Values estimated by a neural network for known or invented materials (not first-principles results).

La10Se19 (P42/n), selenium-site nickel, at the allowed chemical potentials that minimize its formation energy by ML-r2SCAN+rVV10 with HSE06 band edges (remark: further charges may be stable) -> defect formation energy with E_F halfway between the VBM and CBM 1.6 eV
Ta2O5 (Cm), Ti on Ta's site, in the growth that favours it most by ML-r2SCAN with HSE06 band edges (remark: further charges may be stable) -> defect formation energy with E_F halfway between the VBM and CBM 0.5 eV
RuZrS4 (P-1), interstitial ruthenium, at the allowed chemical potentials that minimize its formation energy by ML-r2SCAN with HSE06 band edges (remark: further charges may be stable) -> defect formation energy with E_F halfway between the VBM and CBM 1.4 eV
Rb2Ag4O3 (C2/m), interstitial rubidium, at the allowed chemical potentials that minimize its formation energy by ML-r2SCAN with HSE06 band edges (remark: further charges may be stable) -> defect formation energy with E_F halfway between the VBM and CBM 1.6 eV
platinum disulfide (P63/mmc), platinum vacancy defect, at the allowed chemical potentials that minimize its formation energy by ML-r2SCAN+rVV10 with HSE06 band edges (remark: further charges may be stable) -> defect formation energy with E_F halfway between the VBM and CBM 2.8 eV
GeSrLi2S2F2 (P4mm), fluorine vacancy defect, at the allowed chemical potentials that minimize its formation energy by ML-r2SCAN with HSE06 band edges (remark: further charges may be stable) -> defect formation energy with E_F halfway between the VBM and CBM 1.1 eV
SiO2 (C2/c), F on O's site, in the growth that favours it most by ML-r2SCAN with HSE06 band edges (remark: further charges may be stable) -> defect formation energy with E_F halfway between the VBM and CBM 1.1 eV
BaP8 (P-1), phosphorus-site oxygen, at the allowed chemical potentials that minimize its formation energy by ML-r2SCAN with HSE06 band edges (remark: further charges may be stable) -> defect formation energy with E_F halfway between the VBM and CBM 2.0 eV
zinc germanium phosphide (I-42d), nitrogen at an interstitial site, at the allowed chemical potentials that minimize its formation energy by ML-r2SCAN with HSE06 band edges (remark: further charges may be stable) -> defect formation energy with E_F halfway between the VBM and CBM 3.3 eV
ordered PbZr0.5Ti0.5O3 (P4mm), oxygen-site nitrogen, at the allowed chemical potentials that minimize its formation energy by ML-r2SCAN with HSE06 band edges (remark: further charges may be stable) -> defect formation energy with E_F halfway between the VBM and CBM 2.6 eV
russellite bismuth tungstate, bismuth-site lead, at the allowed chemical potentials that minimize its formation energy by ML-r2SCAN with HSE06 band edges (remark: further charges may be stable) -> defect formation energy with E_F halfway between the VBM and CBM 0.5 eV
Rb2GeTe2S (Cmc21), sulfur vacancy defect, at the allowed chemical potentials that minimize its formation energy by ML-r2SCAN+rVV10 with HSE06 band edges (remark: further charges may be stable) -> defect formation energy with E_F halfway between the VBM and CBM 0.8 eV
BaPuO3 (Pm-3m), O vacancy by an ML model of the study of a defect (r2SCAN, against HSE06's band edges) (remark: further charges may be stable) -> defect formation energy at mid-gap under the most favorable growth conditions -0.5 eV
ordered Ba0.5Ca0.5PtO3 (Pmc21), platinum vacancy defect, at the allowed chemical potentials that minimize its formation energy by ML-r2SCAN with HSE06 band edges (remark: further charges may be stable) -> defect formation energy with E_F halfway between the VBM and CBM 3.3 eV
CdMg2Te3 (Cc), interstitial magnesium, at the allowed chemical potentials that minimize its formation energy by ML-r2SCAN+rVV10 with HSE06 band edges (remark: further charges may be stable) -> defect formation energy with E_F halfway between the VBM and CBM 1.4 eV
WO(P2O7) (C2/m), indium at an interstitial site, at the allowed chemical potentials that minimize its formation energy by ML-r2SCAN+rVV10 with HSE06 band edges (remark: further charges may be stable) -> defect formation energy with E_F halfway between the VBM and CBM -0.4 eV